Surrogate-model predictions

{"compound": "F4̄3m BP(111)A/R3̄m YOF(0001) junction", "method": "ML-r2SCAN+rVV10", "work of separation [J/m²]": 0.6}
{"compound": "Pm3̄m TmIn₃(100)/I4/mcm W₂B(101) junction", "method": "ML-r2SCAN+rVV10", "work of separation [J/m²]": 3.24}
{"compound": "P63/mmc Mg(10-11) on Ibam Ti6Ge5(010)", "method": "ML-r2SCAN+rVV10", "work of separation [J/m²]": 1.82}
{"compound": "Pm3̄m MgAg(110)/P6₃/mmc Be(101̄1) junction", "method": "ML-r2SCAN+rVV10", "work of separation [J/m²]": 2.09}
{"compound": "P-6m2 WN(0001) on F-43m AlSb(110)", "method": "ML-r2SCAN+rVV10", "remark": "this method failed a lab check: work of separation", "work of separation [J/m²]": 2.82}
{"compound": "P63/m Nb3S4(11-20) on Pm-3m ZrRu(100)", "method": "ML-r2SCAN+rVV10", "work of separation [J/m²]": 2.47}
{"compound": "P6̄m2 TaN(112̄0)/Fm3̄m ZrB₁₂(111) junction", "method": "ML-r2SCAN+rVV10", "work of separation [J/m²]": 4.51}
{"compound": "Pm3̄m TmIn₃(110)/Pmmn TaNi₃(010) junction", "method": "ML-r2SCAN+rVV10", "work of separation [J/m²]": 3.57}
{"compound": "P6₃/mmc Ta₂AlC(0001)/Pm3̄n Nb₃Sn(100) junction", "method": "ML-r2SCAN+rVV10", "work of separation [J/m²]": 4.55}
{"compound": "Fm3̄m LaS(100)/P3̄m1 SrZn₂P₂(0001) junction", "method": "ML-r2SCAN+rVV10", "remark": "this method failed a lab check: work of separation", "work of separation [J/m²]": 0.96}
{"compound": "Fm-3m Ir2P(100) on Fm-3m YPo(100)", "method": "ML-r2SCAN+rVV10", "work of separation [J/m²]": 3.06}
{"compound": "Fm3̄m Rb₂S(110)/F4̄3m CuBr(100) junction", "method": "ML-r2SCAN+rVV10", "work of separation [J/m²]": 0.67}
{"compound": "Pmmn Cu₃Ge(100)/P4/mbm Ta₃B₂(111) junction", "method": "ML-r2SCAN+rVV10", "work of separation [J/m²]": 4.01}
{"compound": "Pm3̄m BaMoO₃(100)/Fm3̄m LiCl(100) junction", "method": "ML-r2SCAN+rVV10", "remark": "this method failed a lab check: work of separation", "work of separation [J/m²]": 0.74}
{"compound": "Cmcm Pd₃Te₂(010)/I4/mmm Pt₂Si(112) junction", "method": "ML-r2SCAN+rVV10", "work of separation [J/m²]": 2.32}
{"compound": "I4/mmm HfH₂(101)/P3₁21 GeO₂(101̄0) junction", "method": "ML-r2SCAN+rVV10", "remark": "this method failed a lab check: work of separation", "work of separation [J/m²]": 3.13}
{"compound": "Pm3̄m MgAu(100)/Ibam Ti₆Ge₅(110) junction", "method": "ML-r2SCAN+rVV10", "work of separation [J/m²]": 2.59}
{"compound": "P2₁2₁2 Pd₇Se₄(100)/Pm3̄m Sr₃SnO(100) junction", "method": "ML-r2SCAN+rVV10", "work of separation [J/m²]": 2.24}
{"compound": "film of Cr(110) on MoSi₂(001)", "method": "ML-r2SCAN+rVV10", "remark": "this method has passed no lab check, and failed one on pairs that react", "work of separation [J/m²]": 4.03}
{"compound": "Fm3̄m Pt(110)/I4₁/a SrWO₄(001) junction", "method": "ML-r2SCAN+rVV10", "remark": "this method failed a lab check: work of separation", "work of separation [J/m²]": 0.98}
{"compound": "P6₃/mmc Tl(0001)/Cmcm YSi(111) junction", "method": "ML-r2SCAN+rVV10", "work of separation [J/m²]": 1.15}
{"compound": "Pm3̄m ScPt₃(111)/P6̄m2 MoP(0001) junction", "method": "ML-r2SCAN+rVV10", "work of separation [J/m²]": 4.58}
{"compound": "C2/m AlNbO₄(001)/Pmc2₁ AlInN₂(110) [wurtzite (10-10)] junction", "method": "ML-r2SCAN+rVV10", "work of separation [J/m²]": 1.67}
{"compound": "Cmc2₁ MoP₂(111)/I4̄2d AgGaTe₂(101) junction", "method": "ML-r2SCAN+rVV10", "remark": "this method failed a lab check: work of separation", "work of separation [J/m²]": 0.89}